WGe2 on 4H-SiC(000-1) by ML-r2SCAN with HSE06 band edges (remark: this method failed a lab check) => n-type SBH 1.67 eV
scandium trialuminide–silicon(111) interface, with Mg segregation by ML-r2SCAN with HSE06 band edges (remark: this method failed a lab check) => n-type SBH 0.40 eV
titanium aluminide–gallium nitride (000-1) interface by ML-r2SCAN with HSE06 band edges (remark: this method failed a lab check) => n-type SBH 0.31 eV
rhodium ditelluride–cadmium telluride (110) interface by ML-r2SCAN with HSE06 band edges (remark: this method failed a lab check) => n-type SBH 0.57 eV
ZrRu–indium phosphide (100) interface by ML-r2SCAN with HSE06 band edges (remark: this method failed a lab check) => n-type SBH 0.26 eV
ScNiGa<sub>2</sub>–germanium(110) interface by ML-r2SCAN with HSE06 band edges (remark: this method failed a lab check) => n-type SBH 0.39 eV
vanadium digermanide–gallium arsenide (110) interface by ML-r2SCAN with HSE06 band edges (remark: this method failed a lab check) => n-type SBH 0.64 eV
Pt<sub>3</sub>Te<sub>4</sub>–zinc oxide (0001) interface by ML-r2SCAN with HSE06 band edges (remark: this method failed a lab check) => n-type SBH -0.54 eV
RhSn–cadmium selenide (10-10) interface by ML-r2SCAN with HSE06 band edges (remark: this method failed a lab check) => n-type SBH 0.03 eV
V3Sn on 3C-SiC(110) by ML-r2SCAN with HSE06 band edges (remark: this method failed a lab check) => n-type SBH 0.32 eV
Ca<sub>5</sub>Au<sub>3</sub>–germanium(110) interface by ML-r2SCAN with HSE06 band edges (remark: this method failed a lab check) => n-type SBH 0.58 eV
vanadium digermanide–zinc sulfide (001) interface by ML-r2SCAN with HSE06 band edges (remark: this method failed a lab check) => n-type SBH 1.28 eV
VRh–silicon(111) interface, with In segregation by ML-r2SCAN with HSE06 band edges (remark: this method failed a lab check) => n-type SBH 0.58 eV
Cu2Sb on Ge(001) by ML-r2SCAN with HSE06 band edges (remark: this method failed a lab check) => n-type SBH 0.54 eV
V<sub>2</sub>Ga<sub>5</sub>–SiGe(110) interface by ML-r2SCAN with HSE06 band edges (remark: this method failed a lab check) => n-type SBH 0.71 eV
Au<sub>2</sub>Ga–β-Ga<sub>2</sub>O<sub>3</sub>(-201) interface by ML-r2SCAN with HSE06 band edges (remark: this method failed a lab check) => n-type SBH 0.51 eV